Learned estimates of DFT results for real and hypothetical materials:

With ML-DFT-r2SCAN, we obtain for Hf$_{3}$Ti$_{9}$Ir$_{4}$Pd (No. 139) a shear modulus of 73 GPa.